Read every value below as a machine-learned estimate of what the stated method would give, not as a calculation or measurement. Some random noise has been added.

Note that the ML-estimated HSE06 interstitial-to-cluster binding energy for interstitial Pd bound to a vacancy whose nearest neighbours include four Ge in diamond cubic Si (remark: all defects neutral) is 3.2 eV.
We report the ML-estimated HSE06 association energy (positive = bound) for neutral defects for Zr on Si's site next to Zr on Si's site in diamond cubic Si (Fd-3m) as about 2.0 eV.
Based on ML-estimated HSE06, the cluster binding energy (isolated neutral vacancy and dopants minus the neutral cluster) for a complex of one vacancy and two In and one C on adjoining lattice sites in α-germanium is estimated at about 2.0 eV.
For an extra Pd atom between lattice sites held at the dopant-decorated vacancy C3V in diamond cubic elemental silicon (No. 227) (remark: all defects neutral), the binding energy of the added interstitial expected from ML-estimated HSE06 is about 2.8 eV.
Applied to the O–Mo complex (O(Ge)–Mo(i)) in Ge, ML-estimated HSE06 gives the pair binding energy for neutral defects (> 0 is attractive) as 2.6 eV.
The value we adopt for the ML-estimated HSE06 overall binding energy of a cluster of one C and one P substituted next to a vacancy in diamond cubic Si (Fd-3m) (remark: all defects neutral) is 2.63 eV.
For a monovacancy with three Bi substituted in its first shell in Si after capturing an interstitial Ru atom, the ML-estimated HSE06 incremental binding energy (separate cluster and interstitial minus the combined complex, all neutral) is about 1.74 eV.
